{"formula": "ordered BeTe0.25S0.75", "sg": "P6_3mc", "case": "Cl_{S} center", "xc": "an ML model of the study of a defect (r2SCAN, against HSE06's band edges, with one trapped carrier's self-interaction removed)", "remark": "further charges may be stable", "formation energy of the defect with the Fermi level at mid-gap, under growth conditions that favour it [eV]": 0.92}
{"formula": "amorphous Ga0.11As0.24Te0.65", "xc": "ML-r2SCAN+D3", "remark": "a learned potential made the glass", "predicted band gap (tail states excluded) [eV]": 0.98}